{"formula": "K4Na2Ti3Hg3Te12", "sg": "C2/c", "xc": "ML-r2SCAN and r2SCAN+rVV10", "optical dielectric constant": 7.2}